compound & symmetry & theory & net moment [μB/atom] \\
\hline
Ca3Sn2TeBr8 & I422 & ML-r²SCAN+rVV10 & 0.000 \\